The material of interest, Gd₀.₅Dy₀.₅Lu₃S₆, has an ML-estimated band gap of 2.40 electronvolts.

Recall: the ML-estimated mean atomic volume of Pr₄C₂Na₅ is 30 Å³.